Estimates for ideal, clean interfaces

Crystal	Functional	Remark	Work of separation W_sep [J/m²]
orthorhombic CaZrO3(001) covered by tetragonal Pt3Ge(112)	ML-predicted r2SCAN+rVV10	this method failed a lab check: work of separation	1.41
cubic DyH2(111) covered by cubic Mo(100)	ML-predicted r2SCAN+rVV10	-	2.79
hexagonal Ti2InN(0001) covered by cubic Cs(100)	ML-predicted r2SCAN+rVV10	-	0.74
Cmcm ZrSi2(010) on Fm-3m Ag(111)	ML-predicted r2SCAN+rVV10	-	2.38
P63/mmc C(0001) on Pm-3n Cr3Si(111)	ML-predicted r2SCAN+rVV10	-	1.19
cubic Th(110) covered by cubic Cr(100)	ML-predicted r2SCAN+rVV10	-	2.36
P4/mbm YB4(100) on P-3m1 SrMg2Sb2(0001)	ML-predicted r2SCAN+rVV10	this method failed a lab check: work of separation	1.6
CoAl(110) on monoclinic tungsten trioxide-structured WO3(010)	ML-predicted r2SCAN+rVV10	this method failed a lab check: a work of adhesion's change between two substrates	1.03
cubic GaSb(110) covered by rhombohedral Ca2AsI(0001)	ML-predicted r2SCAN+rVV10	-	0.17
orthorhombic PdSi(101) covered by orthorhombic Pd7Se4(010)	ML-predicted r2SCAN+rVV10	-	2.4
rhombohedral CsICl2(11-20) covered by cubic V3Ge(110)	ML-predicted r2SCAN+rVV10	this method failed a lab check: work of separation	2.19
hexagonal Ti2GaC(0001) covered by monoclinic Ni3Sn4(20-1)	ML-predicted r2SCAN+rVV10	-	3.71
cubic Co2MnAl(110) covered by cubic ScSe(100)	ML-predicted r2SCAN+rVV10	-	2.07
triclinic Fe3Al2Si3(001) covered by trigonal PtSe2(0001)	ML-predicted r2SCAN+rVV10	this method failed a lab check: work of separation	1.4
AgMg(110) on lithium metasilicate-structured Li2SiO3(100)	ML-predicted r2SCAN+rVV10	this method failed a lab check: a work of adhesion's change between two substrates	0.45
rhombohedral SrCN2(01-12) covered by rhombohedral Pt3Te4(0001)	ML-predicted r2SCAN+rVV10	this method failed a lab check: work of separation	0.34